crystal  space group  case  method  energy to exchange two nearby atoms [eV]
hexagonal Pd₃Lu  #189  one lutetium and one palladium atom with their lattice sites swapped, charge: 0  ML-r2SCAN  2.32
rhombohedral ZnBa₄Ge₁₂  #166  one barium and one germanium atom with their lattice sites swapped, charge: 0  ML-r2SCAN  3.05